Estimated by a model fitted to DFT

C$_\text{Ge}$–Zn$_\text{Ge}$ in germanium was studied in estimated HSE06, where its binding energy (Fermi level at the valence band maximum, positive = bound) equals 0.4 eV. Within estimated HSE06, Ge$_\text{Si}$–Ge$_\text{Si}$ in 3C-silicon carbide is found to have a binding energy (neutral defects, positive = bound) of -0.06 eV. Nb$_\text{In}$–Sc$_\text{In}$ in CuAu-type In$_{0.5}$Ga$_{0.5}$As (ordered alloy structure) was studied in ML-predicted HSE06, where its binding energy (neutral defects, positive = bound) equals 0.04 eV. Within surrogate r2SCAN, Vac$_\text{In}$-mediated C$_\text{In}$ diffusion in indium oxide (space group Ia-3) (bixbyite, q=-2) is found to have a migration barrier of 2.67 eV. Lu$_\text{Al}$–Sn$_\text{Al}$ in α-alumina was studied in ML-predicted HSE06, where its binding energy (Lu$_\text{Al}^{0}$ + Sn$_\text{Al}^{+1}$ -> (Lu$_\text{Al}$-Sn$_\text{Al}$)$^{+1}$, positive = bound) equals 0.09 eV. Within ML-HSE06, S$_\text{N}$–O$_\text{i}$ in aluminum nitride is found to have a binding energy (Fermi level at the conduction band minimum, positive = bound) of 1.13 eV. Fe$_\text{i}$–Mn$_\text{i}$ in gallium nitride was studied in ML-predicted HSE06 (remark: shallow levels aren't counted), where its charge-state transition level (+1/0) referenced to the VBM equals 2.76 eV. Diffusion of interstitial beryllium in aluminum arsenide (q=+2) was studied in ML-predicted r2SCAN, where its migration barrier equals 0.56 eV. Within ML-HSE06, As$_\text{In}$–B$_\text{In}$ in indium phosphide is found to have a binding energy (As$_\text{In}^{+1}$ + B$_\text{In}^{0}$ -> (As$_\text{In}$-B$_\text{In}$)$^{+1}$, positive = bound) of 0.08 eV. Within ML-estimated HSE06, Cu$_\text{i}$–Li$_\text{i}$ in silicon is found to have a binding energy (neutral defects, positive = bound) of 0.41 eV. Nb$_\text{Ga}$–F$_\text{i}$ in monoclinic gallium oxide was studied in ML-HSE06, where its binding energy (Nb$_\text{Ga}^{+2}$ + F$_\text{i}^{0}$ -> (Nb$_\text{Ga}$-F$_\text{i}$)$^{+2}$, positive = bound) equals 0.26 eV. Within ML-HSE06, As on Hf's site next to Zr on Hf's site in HfO2 (space group Pca21) (remark: shallow levels aren't counted) is found to have a charge-state transition level (+1/-1) referenced to the VBM of 3.35 eV. Within estimated HSE06, diffusion of interstitial lanthanum in gallium phosphide (q=+3) is found to have a migration barrier of 1.51 eV. Within ML-HSE06, Be$_\text{Zr}$–N$_\text{O}$ in ordered Hf$_{0.5}$Zr$_{0.5}$O$_{2}$ (space group Pc) (ordered alloy structure) is found to have a binding energy (Be$_\text{Zr}^{0}$ + N$_\text{O}^{+3}$ -> (Be$_\text{Zr}$-N$_\text{O}$)$^{+3}$, positive = bound) of 4.66 eV. Zr$_\text{Ti}$–N$_\text{i}$ in rutile titanium dioxide was studied in ML-HSE06 (remark: shallow levels aren't counted), where its charge-state transition level (+2/+1) referenced to the VBM equals 1.47 eV. Within ML-predicted HSE06, Sb$_\text{Hf}$–Co$_\text{i}$ in hafnium silicate (space group I4$_{1}$/amd) (remark: shallow levels aren't counted) is found to have a charge-state transition level (+2/+1) referenced to the VBM of 3.46 eV. Within estimated r2SCAN, diffusion of interstitial aluminum in strontium titanate (space group I4/mcm) (tetragonal, q=+1) is found to have a migration barrier of 1.17 eV. F$_\text{i}$–O$_\text{i}$ in low quartz (silica) was studied in ML-estimated HSE06 (remark: shallow levels aren't counted), where its charge-state transition level (+1/0) referenced to the VBM equals 0.61 eV. Within estimated HSE06, Fe$_\text{Zr}$–Cl$_\text{i}$ in monoclinic zirconia (space group P2$_{1}$/c) is found to have a binding energy (Fe$_\text{Zr}^{+1}$ + Cl$_\text{i}^{+1}$ -> (Fe$_\text{Zr}$-Cl$_\text{i}$)$^{+2}$, positive = bound) of 0.36 eV. Within ML-predicted HSE06, B on N's site next to Zn on B's site in h-BN is found to have a binding energy (B$_\text{N}^{+1}$ + Zn$_\text{B}^{+1}$ -> (B$_\text{N}$-Zn$_\text{B}$)$^{+2}$, positive = bound) of 4.14 eV. Fe$_\text{La}$–N$_\text{O}$ in A-type lanthanum oxide was studied in ML-predicted HSE06, where its binding energy (neutral defects, positive = bound) equals 0.63 eV. Mo$_\text{Zn}$–Na$_\text{Zn}$ in zinc oxide was studied in ML-predicted HSE06 (remark: shallow levels aren't counted), where its charge-state transition level (+1/0) referenced to the VBM equals 2.32 eV. C on N's site next to Y on Si's site in Si2N2O (space group Cmc21) was studied in ML-predicted HSE06 (remark: shallow levels aren't counted), where its charge-state transition level (+3/+2) referenced to the VBM equals 0.19 eV. B$_\text{Mg}$–Mn$_\text{i}$ in magnesium oxide was studied in estimated HSE06 (remark: shallow levels aren't counted), where its charge-state transition level (+4/+3) referenced to the VBM equals 1.49 eV. B on Si's site next to Sb on Ge's site in zinc-blende SiGe (space group F-43m) (an ordered alloy) was studied in estimated HSE06, where its binding energy (Fermi level at the valence band maximum, positive = bound) equals 0.51 eV. Vac$_\text{Te}$-mediated O$_\text{Te}$ diffusion in zinc telluride (q=+2) was studied in ML-estimated r2SCAN, where its migration barrier equals 1.68 eV.